Values estimated by a neural network (not simulated directly)

crystal & symmetry & theory & colour CIELAB (L*) \\
\hline
Sr$_2$AuAs & Cmcm & ML-r2SCAN & 69 \\
Mn4ZnSi & C2/m & ML-r2SCAN & 77 \\
Ta$_4$SnGeCN & P$\bar{6}$m2 & ML-r2SCAN & 78 \\
Sc$_5$Ti & P$\bar{6}$2m & ML-r2SCAN & 79 \\
Sc6Si2SbSe3 & C2/m & ML-r2SCAN & 70 \\
Sn5ScSe4 & I4/m & ML-r2SCAN+rVV10 & 81 \\
tetragonal BCuIr$_{2}$Y & P4/mmm & ML-r2SCAN & 74 \\
Ta$_3$NbRu$_4$ & I4/mmm & ML-r2SCAN & 79 \\
Ca$_2$YSn$_2$Rh$_4$Au & P$\bar{6}$m2 & ML-r2SCAN & 78 \\
Sc$_3$CoPd$_2$ & P$\bar{3}$m1 & ML-r2SCAN & 73 \\
Mg$_8$NiMn$_2$ & C2/m & ML-r2SCAN & 86 \\
BaSr$_4$LaAg$_4$Mo$_{14}$ & R$\bar{3}$m & ML-r2SCAN & 81 \\
Ti3Mo & P21/m & ML-r2SCAN & 78 \\
Hf$_2$Sc$_4$Zn$_3$Fe$_3$ & R$\bar{3}$m & ML-r2SCAN & 76 \\
MgNi$_{15}$Sn$_4$ & P4/nmm & ML-r2SCAN & 84 \\
Ba$_3$PdGa$_3$Si$_2$ & P$\bar{6}$2m & ML-r2SCAN & 78 \\
SmOs$_2$ & Fd$\bar{3}$m & ML-r2SCAN & 86 \\
Y$_4$NiGa$_8$ & Pmm2 & ML-r2SCAN & 77 \\
In$_8$Ga$_3$Co$_4$Cu$_8$Au$_{16}$ & P2/m & ML-r2SCAN & 85 \\
In$_2$Ge$_3$Sn$_2$ & P$\bar{1}$ & ML-r2SCAN & 84 \\
Ti4AuSn & C2/m & ML-r2SCAN & 78 \\
ZnSiAg6Pd8 & P4/mmm & ML-r2SCAN & 81 \\
Ni6IrPt & P4/mmm & ML-r2SCAN & 86 \\
CuNiRuAl & Pmmm & ML-r2SCAN & 80 \\